CuO3Ti in R-3, (10-14) surface by ML-r2SCAN+rVV10 -> ionisation energy 6.6 eV
Ni6Pt2S4Se16Ta3 in P4/mmm by ML-hybrid DFT (HSE06) -> predicted band gap Eg 0.0 eV
Hf2N2S in Immm, fluorine at the sulfur position by ML-hybrid DFT (HSE06) (remark: further charges may be stable) -> (1+/0) donor level above the valence band 2.5 eV
N2OTi2 in C2/c by ML-DFT-PBEsol -> compression modulus 229 GPa